# Predictions of a model fitted to DFT for possibly hypothetical materials (not calculations)

trigonal Ga3RuSm3 (space group #143) | ML-r²SCAN+rVV10 | states at the Fermi level: 0.654 per eV per atom
tetragonal La2Pt2Sr (space group #127) | ML-r2SCAN | states at the Fermi level: 0.80 per eV per atom
Y8Mg9Zn6Ag10N12 (space group Pmma) | ML-r2SCAN | states at the Fermi level: 0.157 per eV per atom
NaTi5S8 (space group C2/m) | ML-r2SCAN | states at the Fermi level: 0.384 per eV per atom
orthorhombic Cu5N2 (space group #72) | ML-r2SCAN | states at the Fermi level: 0.228 per eV per atom
ZrSc2Ge (space group Cmcm) | ML-r2SCAN | states at the Fermi level: 0.676 per eV per atom
monoclinic AgCo3Pt4Sr2 (space group #5) | ML-r2SCAN | states at the Fermi level: 0.459 per eV per atom
tetragonal Al12Cu3Ge (space group #123) | ML-r2SCAN | states at the Fermi level: 0.345 per eV per atom
tetragonal Ca3Nb2O5S2 (space group #139) | ML-r2SCAN | states at the Fermi level: 0.224 per eV per atom
Zr5Al3N (space group P63/mcm) | ML-r2SCAN | states at the Fermi level: 0.627 per eV per atom
Hf3Al2AgPd18 (space group P63mc) | ML-r2SCAN | states at the Fermi level: 0.395 per eV per atom
Ti4NH3 (space group R-3m) | ML-r2SCAN | states at the Fermi level: 0.469 per eV per atom
tetragonal Ni5Rh4Si4Sm2V4 (space group #139) | ML-r2SCAN | states at the Fermi level: 0.629 per eV per atom
hexagonal CuGeSm (space group #186) | ML-r2SCAN | states at the Fermi level: 0.226 per eV per atom
orthorhombic FeGe4Pd2Rh3Ta (space group #65) | ML-r2SCAN | states at the Fermi level: 0.368 per eV per atom
K2Pt2Ge (space group Immm) | ML-r2SCAN | states at the Fermi level: 0.416 per eV per atom
VNi7Sn8W (space group P-1) | ML-r2SCAN | states at the Fermi level: 0.450 per eV per atom
monoclinic Ca2NiPd (space group #10) | ML-r²SCAN+rVV10 | states at the Fermi level: 0.424 per eV per atom
tetragonal Ca2CuGe4Ni3 (space group #115) | ML-r2SCAN | states at the Fermi level: 0.469 per eV per atom
monoclinic Cl2La3Si3 (space group #12) | ML-r²SCAN+rVV10 | states at the Fermi level: 0.290 per eV per atom
trigonal Ac3LaNb2O9 (space group #164) | ML-r2SCAN | states at the Fermi level: 0.204 per eV per atom
tetragonal GeNb5Pt4 (space group #123) | ML-r2SCAN | states at the Fermi level: 0.569 per eV per atom
tetragonal Al2Co3Ti (space group #139) | ML-r2SCAN | states at the Fermi level: 0.260 per eV per atom
orthorhombic ordered Ba0.5Ca0.5Au (space group #38) | ML-r2SCAN | states at the Fermi level: 0.645 per eV per atom
tetragonal Ba4Se5Y (space group #87) | ML-r²SCAN+rVV10 | states at the Fermi level: 0.255 per eV per atom
cubic Co11Ge5 (space group #221) | ML-r2SCAN | states at the Fermi level: 0.557 per eV per atom
rhombohedral Fe4Ir10Mn2Sc5Sn8 (space group #160) | ML-r2SCAN | states at the Fermi level: 0.385 per eV per atom
Ba2MgAu3 (space group Fmmm) | ML-r2SCAN | states at the Fermi level: 0.653 per eV per atom
orthorhombic Ga2In3Mg8 (space group #65) | ML-r2SCAN | states at the Fermi level: 0.299 per eV per atom
PrMg4Zn4Pb4 (space group P-4m2) | ML-r2SCAN | states at the Fermi level: 0.264 per eV per atom
cubic GaMnRuZr (space group #216) | ML-r2SCAN | states at the Fermi level: 0.594 per eV per atom
cubic IrTa4Te8 (space group #216) | ML-r²SCAN+rVV10 | states at the Fermi level: 0.568 per eV per atom